- a-Fe₆₁Co₂₉Ni₁₀: ML-DFT (r2SCAN) (remark: a learned potential made the glass; the modulus is about 15% above a fully relaxed glass's) Young's modulus E 155 GPa
- Ba₂SrAlF₉ [P1̄]: ML-r²SCAN+rVV10 ΔHf -3.92 eV/atom
- Rh₂Sn/ZnS(001) metal-semiconductor junction: ML-r²SCAN with HSE06 band edges (remark: this method failed a lab check) electron barrier height 1.62 eV
- Sc₃SeI₇ [P3m1]: ML-r²SCAN+rVV10 ΔHf -1.49 eV/atom